Fe0.2Co0.8 (ML-estimated C12: 156 GPa)